Machine-learning estimates, not calculations

m-HfO2, single Be interstitial and N substituting for O side by side by ML-estimated HSE06 (remark: shallow levels aren't counted) → energy of the +6/+5 transition above the valence band top 0.99 eV
rutile TiO2 in P42/mnm, Sr-on-Ti substitution in the first coordination shell of Mg at a site normally held by Ti by ML-estimated HSE06 (remark: shallow levels aren't counted) → -2/-4 level, VBM-referenced 0.98 eV
germanium, complex of interstitial Cr and Sb on the Ge sublattice at nearest-neighbour separation by ML-HSE06 (remark: shallow levels aren't counted) → E(+2/+1) − E_VBM 0.38 eV
HfZrO4 in Pc, vacancy of O next to interstitial N, an ordered alloy by surrogate HSE06 (remark: shallow levels aren't counted) → ε(+1/0) above the valence band maximum 4.06 eV
4H-SiC, complex of one Fe atom in place of a host C atom and the Li_i defect at nearest-neighbour separation by ML-predicted HSE06 (remark: shallow levels aren't counted) → transition level above valence band (+3/+2) 0.22 eV
α-quartz SiO2, single Ca atom replacing Si and Zn on the Si sublattice on neighbouring sites by ML-predicted HSE06 (remark: shallow levels aren't counted) → thermodynamic +1/0 level above the valence band 0.95 eV
sphalerite (ZnS), complex of B occupying one Zn site and the Ge-on-Zn substitution at nearest-neighbour separation by ML-HSE06 (remark: shallow levels aren't counted) → (+3/+1) level measured from the valence band maximum 1.27 eV
wurtzite GaN, complex of one N atom in an interstitial position and the Be interstitial at nearest-neighbour separation by ML-predicted HSE06 (remark: shallow levels aren't counted) → +3/+2 level relative to the VBM 0.14 eV
cubic Y2O3 in Ia-3, N on O's site next to Sc on Y's site by ML-HSE06 (remark: shallow levels aren't counted) → thermodynamic charge transition level (+2/0) from the valence band 1.98 eV
crystalline InGaZnO4, with Ga and Zn ordered in rows, nearest-neighbor pair of a zirconium atom occupying an indium site and sodium at a zinc site by surrogate HSE06 (remark: shallow levels aren't counted) → ε(+1/0) above the valence band maximum 0.15 eV
alpha-BeO, single Na interstitial paired with Nb on the Be sublattice at nearest-neighbour distance by estimated HSE06 (remark: shallow levels aren't counted) → +4/+3 thermodynamic level (from VBM) 1.92 eV
zinc-blende ZnSe, As_Se-V_Se complex by ML-HSE06 (remark: shallow levels aren't counted) → ε(+1/-1) referenced to the valence band edge 1.69 eV